Estimates for ideal, clean interfaces

* YZn(100) with a W5Si3(100) overlayer: estimated r²SCAN+rVV10 interfacial work of separation 3.1 J m⁻²
* SrSb2O6(11-20) with a Cu3Ge(100) overlayer: estimated r²SCAN+rVV10 (remark: this method failed a lab check: work of separation) interfacial work of separation 1.4 J m⁻²
* AuSn4(110) with a Rh(100) overlayer: estimated r²SCAN+rVV10 interfacial work of separation 3.4 J m⁻²
* Ti6O(10-10) with a TbMg(111) overlayer: estimated r²SCAN+rVV10 interfacial work of separation 3 J m⁻²
* ZrS(001) with a Ti4O5(101) overlayer: estimated r²SCAN+rVV10 interfacial work of separation 1.9 J m⁻²
* I4/m Ti5Se4(100) on C2/m MgV2O6(001): estimated r²SCAN+rVV10 (remark: this method failed a lab check: work of separation) interfacial work of separation 0.9 J m⁻²
* CuS(0001) with a Ta3B2(100) overlayer: estimated r²SCAN+rVV10 interfacial work of separation 4.1 J m⁻²
* Ba2ZrS4(001) with a Nb5Ge3(211) overlayer: estimated r²SCAN+rVV10 (remark: this method failed a lab check: work of separation) interfacial work of separation 1.1 J m⁻²